Learned estimates of DFT results for possibly hypothetical materials (not first-principles results):

ML-r²SCAN+rVV10 run on melt-quenched amorphous Se47Ge41P6Te6 (remark: a learned potential made the glass) finished: modulus of elasticity in tension = 25.6 GPa
ML-r2SCAN meta-GGA run on a-Co92Y8 (remark: a learned potential made the glass; the modulus is about 15% above a fully relaxed glass's) finished: modulus of elasticity in tension = 133 GPa
ML-r²SCAN+rVV10 run on melt-quenched amorphous Nb61S20Ge19 (remark: a learned potential made the glass) finished: modulus of elasticity in tension = 142 GPa
ML-r²SCAN+rVV10 run on melt-quenched amorphous In0.57Ga0.22Al0.21O1.5 (remark: a learned potential made the glass) finished: modulus of elasticity in tension = 114 GPa
ML-r²SCAN+rVV10 run on melt-quenched amorphous Se68Te21W11 (remark: a learned potential made the glass) finished: modulus of elasticity in tension = 16.6 GPa
ML-r2SCAN meta-GGA run on a-Cu79Si12Sc9 (remark: a learned potential made the glass; the modulus is about 15% above a fully relaxed glass's) finished: modulus of elasticity in tension = 95 GPa
ML-r²SCAN+rVV10 run on melt-quenched amorphous Se36Ge33Ga26As5 (remark: a learned potential made the glass) finished: modulus of elasticity in tension = 54 GPa
ML-r²SCAN+rVV10 run on melt-quenched amorphous B59Si30Se11 (remark: a learned potential made the glass) finished: modulus of elasticity in tension = 121 GPa
ML-r²SCAN+rVV10 run on melt-quenched amorphous In2O3-SiO2-ZnO-SnO2 (35.2 mol% ZnO, 21.2 mol% In2O3 and 7.3 mol% SnO2, balance SiO2) (remark: a learned potential made the glass) finished: modulus of elasticity in tension = 92 GPa
ML-r²SCAN+rVV10 run on melt-quenched amorphous Ta2O5-ZrO2-GeO2 (34.3 mol% ZrO2 and 22.9 mol% GeO2, balance Ta2O5) (remark: a learned potential made the glass) finished: modulus of elasticity in tension = 94 GPa
ML-r²SCAN+rVV10 run on amorphous Si56Mg38Zn6 oxide (remark: a learned potential made the glass) finished: modulus of elasticity in tension = 88 GPa
ML-r²SCAN+rVV10 run on melt-quenched amorphous Si0.57Ti0.31B0.12O1.64N0.2 (remark: a learned potential made the glass) finished: modulus of elasticity in tension = 76 GPa
ML-r²SCAN+rVV10 run on amorphous Te68Mo27La5 oxide (remark: a learned potential made the glass) finished: modulus of elasticity in tension = 46.4 GPa
ML-r²SCAN+rVV10 run on amorphous Hf25S20Ca39Se16 (remark: a learned potential made the glass) finished: modulus of elasticity in tension = 48.5 GPa
ML-r2SCAN meta-GGA run on a-Y76Ti24 (remark: a learned potential made the glass; the modulus is about 15% above a fully relaxed glass's) finished: modulus of elasticity in tension = 40.4 GPa
ML-r²SCAN+rVV10 run on melt-quenched amorphous SnO2-ZnO-Bi2O3-HfO2 (16 mol% ZnO, 9.6 mol% HfO2 and 6.4 mol% Bi2O3, balance SnO2) (remark: a learned potential made the glass) finished: modulus of elasticity in tension = 114 GPa
ML-r²SCAN+rVV10 run on amorphous Zn44Al41Hf15 oxide (remark: a learned potential made the glass) finished: modulus of elasticity in tension = 120 GPa
ML-r²SCAN+rVV10 run on melt-quenched amorphous Te63Ge28S9 (remark: a learned potential made the glass) finished: modulus of elasticity in tension = 20.6 GPa
ML-r²SCAN+rVV10 run on melt-quenched amorphous C0.56Si0.28H0.16 (1.859 g/cm3) (remark: a learned potential made the glass) finished: modulus of elasticity in tension = 111 GPa
ML-r²SCAN+rVV10 run on melt-quenched amorphous Al2O3-TeO2 (47.1 mol% Al2O3, balance TeO2) (remark: a learned potential made the glass) finished: modulus of elasticity in tension = 91 GPa
ML-r2SCAN meta-GGA run on a-Ti0.9Ni0.1 (remark: a learned potential made the glass; the modulus is about 15% above a fully relaxed glass's) finished: modulus of elasticity in tension = 89 GPa
ML-r²SCAN+rVV10 run on amorphous Si48Sr43Mg9 oxide (remark: a learned potential made the glass) finished: modulus of elasticity in tension = 67 GPa
ML-r2SCAN meta-GGA run on a-Co67B25Hf5Fe3 (remark: a learned potential made the glass; the modulus is about 15% above a fully relaxed glass's) finished: modulus of elasticity in tension = 191 GPa
ML-r2SCAN meta-GGA run on amorphous Zn43Zr29Si28 (remark: a learned potential made the glass; the modulus is about 15% above a fully relaxed glass's) finished: modulus of elasticity in tension = 119 GPa
ML-r²SCAN+rVV10 run on melt-quenched amorphous B2O3-La2O3-TiO2 (31.9 mol% TiO2 and 23.5 mol% La2O3, balance B2O3) (remark: a learned potential made the glass) finished: modulus of elasticity in tension = 71 GPa
ML-r²SCAN+rVV10 run on melt-quenched amorphous Si0.41Na0.38B0.21O0.95N0.25 (remark: a learned potential made the glass) finished: modulus of elasticity in tension = 56 GPa
ML-r²SCAN+rVV10 run on melt-quenched amorphous La2O3-Na2O-P2O5-B2O3 (22 mol% Na2O, 14 mol% P2O5 and 10 mol% B2O3, balance La2O3) (remark: a learned potential made the glass) finished: modulus of elasticity in tension = 65 GPa
ML-r²SCAN+rVV10 run on amorphous Ta52Ti48 oxide (remark: a learned potential made the glass) finished: modulus of elasticity in tension = 101 GPa
ML-r²SCAN+rVV10 run on melt-quenched amorphous Ta2O5-BaO-ZnO (37.8 mol% ZnO and 22 mol% Ta2O5, balance BaO) (remark: a learned potential made the glass) finished: modulus of elasticity in tension = 63 GPa
ML-r²SCAN+rVV10 run on melt-quenched amorphous Te50Bi34Se16 (remark: a learned potential made the glass) finished: modulus of elasticity in tension = 22.2 GPa
ML-r²SCAN+rVV10 run on melt-quenched amorphous Zr47N35C14H4 (2.925 g/cm3) (remark: a learned potential made the glass) finished: modulus of elasticity in tension = 241 GPa
ML-r²SCAN+rVV10 run on amorphous As55Te25Se20 (remark: a learned potential made the glass) finished: modulus of elasticity in tension = 19.1 GPa